1. RuB2 on top of 6H-SiC(0001): ML-r2SCAN with HSE06 band edges (remark: this method failed a lab check) electron barrier 1.32 eV